Estimates from a network trained on simulations for possibly hypothetical materials (not simulated directly)

[ML-r²SCAN] monoclinic KTl₃Sb₄As₄O₁₈ [C2/m]: energy of formation = -1.4 eV per atom
[ML-r²SCAN] (001)-oriented monoclinic Sr₄LaBiNb₂Se₁₂ surface [P2₁]: surface energy = 0.4 J/m²
[ML-r2SCAN+rVV10] Fm-3m Cu(111) on Fm-3m CaO(100) (remark: this method failed a lab check): work of separation = 0.9 J/m²
[ML-HSE] (110)-oriented orthorhombic Ni₂BiVO₆ surface [Cmc2₁], from the bulk band edges: ionization potential = 7.0 eV
[ML-r²SCAN] CaSiO3 [Pnma], (111) surface: surface energy = 1.0 J/m²
[ML-r²SCAN] (21̄1̄2)-oriented trigonal V₁₀Ge₆C surface [P3̄1m]: work function = 4.4 eV
[an ML model of the study of a defect (r2SCAN+rVV10, against HSE06's band edges)] Li2ZnSiTe4 [Pmn21], interstitial H (remark: further charges may be stable): defect's formation energy in mid-gap, under the growth that favours it = 1.7 eV
[ML-r2SCAN+rVV10 with HSE06 band edges] hexagonal CdSe(0001)A/hexagonal WS₂(0001) heterojunction: valence offset (film less substrate) = 0.0 eV
[ML-HSE] HgTeI [C2/m], (22-1) surface, from the bulk band edges: ionization potential = 5.8 eV
[ML-r2SCAN+rVV10] CaCu5-type YCo₅(101̄0) grown on rhombohedral InF₃(0001) (remark: this method failed a lab check): work of separation = 2.7 J/m²
[ML-r²SCAN] hexagonal LaAgZn₄ [P6/mmm]: bulk modulus = 79 GPa
[ML-r²SCAN] (201̄)-oriented monoclinic Al₅Ge₃ surface [C2/c]: surface energy = 0.7 J/m²
[ML-r2SCAN+rVV10 with HSE06 band edges] cubic GeTe(111)/hexagonal AlN(112̄0) heterojunction: valence offset (film less substrate) = 2.8 eV
[ML-r²SCAN] trigonal Nb₆Fe₂Cu₅Pd₁₂Pt [P3̄m1]: plasma frequency = 2.6 eV
[ML-HSE06 with spin–orbit coupling] Ge₀.₂₅Si₀.₇₅/Ge₀.₀₃₁₂₅Si₀.₉₆₈₇₅ heterojunction, coherently strained to (110)-oriented Ge (remark: this method failed a lab check): hole barrier from the first layer into the second = 0.1 eV
[ML-r²SCAN] tetragonal Rb₂CaAlHgF₉ [I4̄]: hole mass = 18 m_e
[ML-r2SCAN+U] Sr2Fe13P4Os2PbO36 [P63mc], (10-10) surface: ionization potential = 5.2 eV
[ML-r²SCAN] tetragonal BaCaZnN₂ [I4mm]: electronic permittivity = 6.2
[ML-r2SCAN+U] monoclinic Zn₃Cr₂O₈(TeO₃) [C2/m]: static permittivity = 13
[ML-r2SCAN+rVV10 with HSE06 band edges] triclinic Ca₂Mg₄Te₃O₃ [P1̄], Teᵢ, at the allowed chemical potentials that minimize its formation energy (remark: further charges may be stable): formation energy with Fermi level in mid gap = 3.0 eV
[ML-r²SCAN] rhombohedral LiMgAl₃Si₉O₂₄ [R3]: energy of formation = -3.0 eV per atom
[ML-r2SCAN+rVV10] KGaGeS4 [I-4] (remark: without LO-TO splitting): top optical phonon = 416 cm⁻¹
[ML-r²SCAN] (121̄)-oriented monoclinic GeMoO₄ surface [P2/c]: ionization potential = 5.8 eV
[ML-r²SCAN] orthorhombic Ba₂Be₃Ga₂Cu₂P₆ [Pbca]: bulk modulus = 76 GPa